formula	symmetry	theory	remark	highest optical phonon frequency at Γ [1/cm]
TaO	R-3m	ML-r²SCAN+rVV10	without LO-TO splitting	618
cubic Mo₃FeCo₂C	Fd3̄m	ML-r2SCAN	without LO-TO splitting	641
monoclinic Ba₄Ru₃O₁₀	P2₁/c	ML-r2SCAN	without LO-TO splitting	699
triclinic C₂₁H₁₃CdNO₄	P1̄	ML-r²SCAN+rVV10	without LO-TO splitting	3244
Ba2Sr4Nb3Al3O18	P3m1	ML-r2SCAN	without LO-TO splitting	861
triclinic Li₂Ca₂Si₅O₁₃	P1̄	ML-r2SCAN	without LO-TO splitting	1153
monoclinic LaCr₆Se₈	Cm	ML-r2SCAN	without LO-TO splitting	274
triclinic Fe(C₄H₄N₈)(VCN)₂·2H₂O	P1̄	ML-r²SCAN+rVV10	without LO-TO splitting	3409
Dy2V18SiO30	Imm2	ML-r²SCAN+U	without LO-TO splitting	784
BaC6	R-3	ML-r2SCAN	without LO-TO splitting	1559
orthorhombic Ca₂MgO₃	Cmc2₁	ML-r²SCANh	without LO-TO splitting	592
triclinic ZnInAlSe₂S₂	P1	ML-r2SCAN	without LO-TO splitting	424
Y5As2O10Br	C2/m	ML-r2SCAN	without LO-TO splitting	781
hexagonal ordered K₁.₅Rb₀.₅Al₂.₂₅Ga₀.₇₅	P6̄	ML-PBEsol+U	without LO-TO splitting	393
orthorhombic MoPO₄	Cmcm	ML-r²SCAN+U	without LO-TO splitting	1156
Ba3MgTaNO9	P63/mmc	ML-r2SCAN	without LO-TO splitting	1010